Mo(110) on Pd-ended PdCoO2(0001) (delafossite structure); ML-r2SCAN+rVV10 (remark: this method failed a lab check); work of interfacial separation per unit area: 5.7 J/m²
Al2Te3 [Pmmn], (121) surface; ML-r2SCAN; VBM depth below vacuum: 5.6 eV
monoclinic Cd₂Hg₂S₃Te [C2]; ML-HSEsol; high-frequency dielectric constant ε_∞: 7.3
Au(Pb) alloy at 400 K; ML-r2SCAN; ΔG_seg (bulk → GB): -0.5 eV